At the ML-r2SCAN level, a ScB$_{12}$/diamond(111) Schottky junction shows an interface energy of 2.39 J/m². At the ML-r2SCAN level, an AuCu$_{3}$/SiGe(100) Schottky junction shows an interface energy of 0.77 J/m². According to ML-r2SCAN, a HfNi$_{2}$Si$_{2}$/InGaP$_{2}$(001) Schottky junction has an interface energy of 0.68 J/m². According to ML-r2SCAN, a Zr$_{3}$Si$_{2}$/O-terminated diamond(110) Schottky junction has an interface energy of -3.45 J/m². According to ML-r2SCAN, a Sc$_{5}$Si$_{3}$/α-Ga$_{2}$O$_{3}$(0001) Schottky junction has an interface energy of -4.86 J/m². At the ML-r2SCAN level, a Rh$_{2}$Si/H-terminated diamond(110) Schottky junction shows an interface energy of 0.80 J/m². According to ML-r2SCAN, a RhBi/ZnO(000$\bar{1}$) Schottky junction has an interface energy of 1.19 J/m². According to ML-r2SCAN, a Ni$_{2}$In$_{3}$/CdTe(110) Schottky junction has an interface energy of 0.75 J/m². At the ML-r2SCAN level, a HfGa$_{3}$/Ga$_{2}$AsP(001) Schottky junction shows an interface energy of 0.87 J/m². At the ML-r2SCAN level, a EuSi$_{2}$/Si(111) Schottky junction shows an interface energy of 0.70 J/m². According to ML-r2SCAN, a Ti$_{2}$AlN/BeTe(001) Schottky junction has an interface energy of -0.32 J/m². According to ML-r2SCAN, a LaC$_{2}$/InGaP$_{2}$(001) Schottky junction has an interface energy of -0.62 J/m².